compound & functional & ideal work of separation (unrelaxed) [J/m²] \\
\hline
ML Bi$_{2}$Se$_{3}$ contacted by Cd(10-10) & ML-r2SCAN+rVV10 & 0.5 \\
monolayer BiOBr on Tl(10-10) & ML-r2SCAN+rVV10 & 0.3 \\
monolayer ZrS3 on Pd(100) & ML-r2SCAN+rVV10 & 2.3 \\
ML GeS contacted by Os(0001) & ML-r2SCAN+rVV10 & 2.4 \\
monolayer WS2 on Mo(110) & ML-r2SCAN+rVV10 & 1.6 \\
ML Bi$_{2}$Te$_{3}$ contacted by CoSi$_{2}$(111) & ML-r2SCAN+rVV10 & 0.6 \\
ML MoS$_{2}$ contacted by RhTe$_{2}$ & ML-r2SCAN+rVV10 & 0.3 \\
ML BiOCl contacted by Co(0001) & ML-r2SCAN+rVV10 & 0.5 \\
ML GaTe contacted by AuAl$_{2}$(111) & ML-r2SCAN+rVV10 & 0.4 \\
ML ZrNCl contacted by Cu$_{3}$Au(111) & ML-r2SCAN+rVV10 & 0.3 \\
ML GeS contacted by Cu(111) & ML-r2SCAN+rVV10 & 1.1 \\
monolayer phosphorene on Ir(111) & ML-r2SCAN+rVV10 & 3.4 \\
ML WS$_{2}$ contacted by IrTe$_{2}$ & ML-r2SCAN+rVV10 & 0.3 \\
monolayer MoSi2N4 on NiTe2 & ML-r2SCAN+rVV10 & 0.3 \\
ML α-In$_{2}$Se$_{3}$ (octahedral In down) contacted by VTe$_{2}$ & ML-r2SCAN+rVV10 & 0.3 \\
ML GeSe contacted by CoSi$_{2}$(110) & ML-r2SCAN+rVV10 & 1.9 \\
ML WSSe (S side down) contacted by NiSi$_{2}$(111) & ML-r2SCAN+rVV10 & 0.4 \\
ML Bi$_{2}$Te$_{3}$ contacted by ZrTe$_{2}$ & ML-r2SCAN+rVV10 & 0.3 \\
monolayer SnS2 on Bi(01-12) & ML-r2SCAN+rVV10 & 0.3 \\
ML GaS contacted by Ti$_{2}$CCl$_{2}$ & ML-r2SCAN+rVV10 & 0.2 \\
ML α-In$_{2}$Se$_{3}$ (tetrahedral In down) contacted by HfN(100) & ML-r2SCAN+rVV10 & 2.1 \\
ML α-In$_{2}$Se$_{3}$ (tetrahedral In down) contacted by Zn(10-10) & ML-r2SCAN+rVV10 & 0.3 \\
ML HfSe$_{2}$ contacted by NiTe$_{2}$ & ML-r2SCAN+rVV10 & 0.3 \\
ML PtTe$_{2}$ contacted by Sn(101) & ML-r2SCAN+rVV10 & 0.5 \\